Surrogate-model predictions

| Crystal | Space group | Case | Method | Result |
|---|---|---|---|---|
| cubic Y2O3 | Ia-3, no. 206 | defect pair of carbon on the oxygen site and lithium on the yttrium site | estimated hybrid DFT (HSE06) | E_b (energy cost of separating the pair) for neutral pair from neutral constituents 6.37 eV |
| ferroelectric orthorhombic HfO2 | - | defect pair of arsenic on the hafnium site and potassium on the hafnium site | ML-estimated hybrid DFT (HSE06) | E_b (energy cost of separating the pair) for neutral pair from neutral constituents 3.87 eV |
| AlN | - | defect pair of beryllium on the aluminum site and interstitial vanadium | surrogate hybrid DFT (HSE06) | E_b (energy cost of separating the pair) for neutral pair from neutral constituents 4.65 eV |
| bixbyite In2O3 | Ia-3 | Ga on In's site next to a vacancy of O | ML-estimated hybrid DFT (HSE06) | E_b (energy cost of separating the pair) for (Ga_In–Va_O)²⁺ formed from Ga_In⁰ + Va_O²⁺ 0.49 eV |
| monoclinic Ga2O3 | - | defect pair of molybdenum on the gallium site and zinc on the gallium site | ML-predicted hybrid DFT (HSE06) | E_b (energy cost of separating the pair) for (Mo_Ga–Zn_Ga)¹⁻ formed from Mo_Ga⁰ + Zn_Ga¹⁻ 0.05 eV |
| quartz (SiO2) | P3221, no. 154 | defect pair of fluorine on the oxygen site and lithium on the silicon site | ML-estimated hybrid DFT (HSE06) | E_b (energy cost of separating the pair) for (F_O–Li_Si)¹⁻ formed from F_O¹⁺ + Li_Si²⁻ 4.38 eV |
| rhombohedral LaAlO3 | R-3c | Li on Al's site next to interstitial Cu | ML-predicted hybrid DFT (HSE06) | E_b (energy cost of separating the pair) for neutral pair from neutral constituents 7.11 eV |
| GaN | - | defect pair of titanium on the gallium site and interstitial fluorine | ML-hybrid DFT (HSE06) | E_b (energy cost of separating the pair) for (Ti_Ga–F_i)²⁺ formed from Ti_Ga¹⁺ + F_i¹⁺ -0.01 eV |
| α-Al2O3 | - | defect pair of lutetium on the aluminum site and a vacant oxygen site | estimated hybrid DFT (HSE06) | E_b (energy cost of separating the pair) for E_F at the CBM 1.85 eV |
| cubic diamond (C) | - | defect pair of substitutional magnesium and interstitial nitrogen | estimated hybrid DFT (HSE06) | E_b (energy cost of separating the pair) for (Mg_C–N_i)⁰ formed from Mg_C⁰ + N_i⁰ 4.26 eV |
| InP | - | defect pair of carbon on the phosphorus site and interstitial fluorine | ML-estimated hybrid DFT (HSE06) | E_b (energy cost of separating the pair) for E_F at the CBM -0.25 eV |
| wurtzite ZnO | P63mc | Al on Zn's site next to interstitial F | ML-predicted hybrid DFT (HSE06) | E_b (energy cost of separating the pair) for (Al_Zn–F_i)¹⁺ formed from Al_Zn¹⁺ + F_i⁰ 0.23 eV |